A fitted model's guesses for materials that may not exist (not calculations).

[ML-r²SCAN] Mn2Pd8Sb [C2/m]: Drude plasma energy ħΩ_p = 3.4 eV
[ML-r²SCAN] V3Ir7Rh8 [P6_3mc]: Drude plasma energy ħΩ_p = 4.0 eV
[ML-r²SCAN] Ti2VC2Rh3B2 [Pbam]: Drude plasma energy ħΩ_p = 2.8 eV
[ML-r²SCAN] Zr5B3 [P-3m1]: Drude plasma energy ħΩ_p = 3.1 eV
[ML-r²SCAN] Y2Co2Si [C2/c]: Drude plasma energy ħΩ_p = 2.0 eV
[ML-r²SCAN] Ta2Ti2ReNi8Ir [R-3m]: Drude plasma energy ħΩ_p = 2.5 eV
[ML-r2SCAN+rVV10] Ac2BiNbS5 [Cmc21]: Drude plasma energy ħΩ_p = 1.6 eV
[ML-r²SCAN] Ca2PdAl12 [C2/c]: Drude plasma energy ħΩ_p = 4.0 eV